Surrogate-model predictions

P63/mmc AlTi4N3(0001) on R-3m RbHoSe2(11-20); surrogate r2SCAN+rVV10 (remark: this method failed a lab check: work of separation); interfacial work of separation 1.71 J/m2
fcc Pt (100) on top of hexagonal Hf$_{5}$Si$_{3}$ (0001); surrogate r2SCAN+rVV10; interfacial work of separation 6.52 J/m2
D022 NbGa$_{3}$ (001) on top of hexagonal Mo$_{2}$GaC (0001); surrogate r2SCAN+rVV10; interfacial work of separation 4.78 J/m2
cubic TiC (100) on top of cubic Cs$_{2}$TeBr$_{6}$ (100); surrogate r2SCAN+rVV10 (remark: this method failed a lab check: work of separation); interfacial work of separation 0.18 J/m2
Im-3m Fe(110) on Im-3m Li(110); surrogate r2SCAN+rVV10; interfacial work of separation 2.14 J/m2
hexagonal NbB$_{2}$ (0001) on top of cubic MgSe$_{2}$ (100); surrogate r2SCAN+rVV10 (remark: this method failed a lab check: work of separation); interfacial work of separation 3.13 J/m2
cubic PtSn$_{2}$ (111) on top of cubic Pd$_{13}$Te$_{3}$ (111); surrogate r2SCAN+rVV10; interfacial work of separation 2.64 J/m2
P63/mmc Ru(10-10) on P-3m1 Nd2O3(01-11); surrogate r2SCAN+rVV10 (remark: this method failed a lab check: work of separation); interfacial work of separation 1.8 J/m2
L12 Ni$_{3}$Si (100) on top of body-centered tetragonal In (110); surrogate r2SCAN+rVV10; interfacial work of separation 3.32 J/m2
Fm-3m LaSe(100) on I4/mmm Na4OI2(001); surrogate r2SCAN+rVV10 (remark: this method failed a lab check: work of separation); interfacial work of separation 0.26 J/m2
C40 TaGe$_{2}$ (10-11) on top of TiSi$_{2}$ (001) [Fddd]; surrogate r2SCAN+rVV10; interfacial work of separation 2.69 J/m2
hexagonal Ti$_{3}$Se$_{4}$ (10-10) on top of cubic AgBr (111); surrogate r2SCAN+rVV10 (remark: this method failed a lab check: work of separation); interfacial work of separation 1.06 J/m2
P-31m Ta2N(0001) on P4/nmm BaHCl(001); surrogate r2SCAN+rVV10 (remark: this method failed a lab check: work of separation); interfacial work of separation 0.73 J/m2
rhombohedral HgIn (11-20) on top of orthorhombic CrB (010); surrogate r2SCAN+rVV10; interfacial work of separation 2.64 J/m2
delafossite PtCoO$_{2}$ (0001) on top of hexagonal CuS (0001); surrogate r2SCAN+rVV10; interfacial work of separation 3.39 J/m2
fcc Cu (110) on top of tetragonal CoPt (100); surrogate r2SCAN+rVV10; interfacial work of separation 3.74 J/m2
hexagonal VB$_{2}$ (10-12) on top of trigonal CaMg$_{2}$As$_{2}$ (10-11); surrogate r2SCAN+rVV10 (remark: this method failed a lab check: work of separation); interfacial work of separation 1.65 J/m2
cubic ScSe (100) on top of rhombohedral MgB$_{9}$N (0001); surrogate r2SCAN+rVV10 (remark: this method failed a lab check: work of separation); interfacial work of separation 1.36 J/m2
rhombohedral As (0001) on top of cubic GaN (110); surrogate r2SCAN+rVV10 (remark: this method failed a lab check: work of separation); interfacial work of separation 0.6 J/m2
Fm-3m Al(110) on Pm-3m VRh3(110); surrogate r2SCAN+rVV10; interfacial work of separation 5.52 J/m2
Fe (110) on top of TaC (110); surrogate r2SCAN+rVV10 (remark: this method has passed no lab check, and failed one on pairs that react); interfacial work of separation 4.74 J/m2
P-62m Pd2Ge(10-10) on R3m NiS(10-11); surrogate r2SCAN+rVV10; interfacial work of separation 1.87 J/m2
cubic GeTe (110) on top of cubic BaSnO$_{3}$ (100); surrogate r2SCAN+rVV10; interfacial work of separation 0.86 J/m2
Cmcm V2B3(010) on R-3m CaGa2As2(10-14); surrogate r2SCAN+rVV10 (remark: this method failed a lab check: work of separation); interfacial work of separation 2.17 J/m2